Al1 Nb2 O8 Y1 [No. 119] / ML-r²SCAN / phonon free energy at 298 K: 47 meV/atom
Cl1 O8 Pr3 Si2 [No. 15] / ML-r²SCAN / phonon free energy at 298 K: 44 meV/atom
Ca1 Cr8 Cu3 S16 [No. 160] / ML-r²SCAN / phonon free energy at 298 K: 7 meV/atom
Cs1 Fr3 Lu3 S8 Yb1 [No. 166] / ML-r²SCAN / phonon free energy at 298 K: -40 meV/atom
Bi1 N1 Rb2 Zn1 [No. 123] / ML-r²SCAN / phonon free energy at 298 K: -53 meV/atom
Ba6 S3 Se2 Te1 [No. 12] / ML-r²SCAN+rVV10 / phonon free energy at 298 K: -54 meV/atom
Fe1 Mg2 O6 W1 [No. 146] / ML-r²SCAN+U / phonon free energy at 298 K: 47 meV/atom
Yb2Ti3Cr3Si9 [C2/m] / ML-r²SCAN / phonon free energy at 298 K: 15 meV/atom
Fe4 O11 Sb2 [No. 2] / ML-r²SCAN+U / phonon free energy at 298 K: 44 meV/atom
Be4CoC2N [P3m1] / ML-r²SCAN / phonon free energy at 298 K: 93 meV/atom
Gd1 Se2 Tl1 [No. 166] / ML-r²SCAN+rVV10 / phonon free energy at 298 K: -67 meV/atom
MnV2CuO7 [P1] / ML-r²SCAN+U / phonon free energy at 298 K: 40 meV/atom